ML-r²SCAN with HSE06 band edges predicts that TiPt8 on AlN(10-10) (remark: this method failed a lab check) has a Schottky barrier Φn of 3.07 eV.
ML-r²SCAN with HSE06 band edges gives InGaAs2 (001) with a V3Pt overlayer (remark: this method failed a lab check) a Schottky barrier Φn of 0.03 eV.
ML-r²SCAN with HSE06 band edges gives Be5Au on Si(110) (remark: this method failed a lab check) a Schottky barrier Φn of 0.58 eV.
ML-r²SCAN with HSE06 band edges gives c-BN (110) with a Na overlayer (remark: this method failed a lab check) a Schottky barrier Φn of 1.32 eV.
ML-r²SCAN with HSE06 band edges gives AlGaN2 (0001) with a Ta5Sb4 overlayer (remark: this method failed a lab check) a Schottky barrier Φn of 1.24 eV.
ML-r²SCAN with HSE06 band edges predicts that CdSe (0001) with a Hf2Ni overlayer (remark: this method failed a lab check) has a Schottky barrier Φn of -0.51 eV.
ML-r²SCAN with HSE06 band edges predicts that GaN (10-10) with a CoSi overlayer (remark: this method failed a lab check) has a Schottky barrier Φn of 0.82 eV.
ML-r²SCAN with HSE06 band edges gives MgPd on GaAs(001) (remark: this method failed a lab check) a Schottky barrier Φn of 0.59 eV.
ML-r²SCAN with HSE06 band edges predicts that ZrAl3 on ZnO(0001) (remark: this method failed a lab check) has a Schottky barrier Φn of -0.76 eV.
ML-r²SCAN with HSE06 band edges predicts that SiGe (110) with a PdAs2 overlayer (remark: this method failed a lab check) has a Schottky barrier Φn of 0.75 eV.
ML-r²SCAN with HSE06 band edges gives Si (001) with an AuGa2 overlayer, with Er segregation (remark: this method failed a lab check; 4f levels left out) a Schottky barrier Φn of 0.37 eV.
ML-r²SCAN with HSE06 band edges predicts that Si (001) with a Ru2P overlayer, with Sc segregation (remark: this method failed a lab check) has a Schottky barrier Φn of 0.46 eV.
ML-r²SCAN with HSE06 band edges predicts that Si (001) with an YGa2 overlayer, with Sb segregation (remark: this method failed a lab check) has a Schottky barrier Φn of 0.19 eV.
ML-r²SCAN with HSE06 band edges gives InGaAs2 (110) with an Au2Ga overlayer (remark: this method failed a lab check) a Schottky barrier Φn of 0.13 eV.
ML-r²SCAN with HSE06 band edges gives Si (110) with a Hf5Si3 overlayer, with Ca segregation (remark: this method failed a lab check) a Schottky barrier Φn of 0.34 eV.
ML-r²SCAN with HSE06 band edges gives LaCu2 on AlGaAs2(110) (remark: this method failed a lab check) a Schottky barrier Φn of 0.78 eV.
ML-r²SCAN with HSE06 band edges gives AlGaN2 (10-10) with a Pd2As overlayer (remark: this method failed a lab check) a Schottky barrier Φn of 2.23 eV.
ML-r²SCAN with HSE06 band edges predicts that Si (111) with a Nb3Pt overlayer, with Ge segregation (remark: this method failed a lab check) has a Schottky barrier Φn of 0.45 eV.
ML-r²SCAN with HSE06 band edges gives 3C-SiC (110) with a Mg2La overlayer (remark: this method failed a lab check) a Schottky barrier Φn of 0.61 eV.
ML-r²SCAN with HSE06 band edges predicts that ZrRu2 on InP(001) (remark: this method failed a lab check) has a Schottky barrier Φn of 0.28 eV.
ML-r²SCAN with HSE06 band edges predicts that Ti3Ir on GaP(001) (remark: this method failed a lab check) has a Schottky barrier Φn of 1.04 eV.
ML-r²SCAN with HSE06 band edges predicts that GaN (10-10) with an AgZn overlayer (remark: this method failed a lab check) has a Schottky barrier Φn of 1.24 eV.
ML-r²SCAN with HSE06 band edges gives 3C-SiC (001) with a Hf5Si3 overlayer (remark: this method failed a lab check) a Schottky barrier Φn of 0.42 eV.
ML-r²SCAN with HSE06 band edges predicts that InP (001) with a Gd5Si3 overlayer (remark: this method failed a lab check; 4f levels left out) has a Schottky barrier Φn of 0.12 eV.